# Neural-network predictions for materials that may not exist

Compound	Symmetry	System	Method	ΔE<sub>ads</sub>(OH) at the HSE06 level [eV]
InTi3S6	R-3	(10-14) surface	an ML model of the study of adsorption in HSE06 (starting from r2SCAN's structures)	-0.2